Machine-learning estimates, not calculations

| crystal | space group | case | theory | remark | result |
|---|---|---|---|---|---|
| monoclinic HfO2 | P2_1/c | Ni(i)-Sn(Hf) | surrogate hybrid DFT (HSE06) | shallow levels aren't counted | (+/0) donor level above the valence band 3.14 eV |
| 4H-SiC | P63mc | F on C's site next to Mg on Si's site | ML-hybrid DFT (HSE06) | shallow levels aren't counted | (+/0) donor level above the valence band 1.83 eV |
| HfZrO4 | Pc | Cu on Hf's site next to Lu on Zr's site, an ordered alloy | ML-hybrid DFT (HSE06) | shallow levels aren't counted | (2-/3-) triple acceptor level above the valence band 1.98 eV |
| α-Al2O3 | R-3c | Cu(i)-P(O) | ML-hybrid DFT (HSE06) | shallow levels aren't counted | (0/2-) transition level above the valence band 7.54 eV |